Formula	Symmetry	Theory	Magnitude of the spin polarization at the Fermi level [%]
Ag2CrV2Te6	C2/m	ML-r2SCAN+rVV10	60.1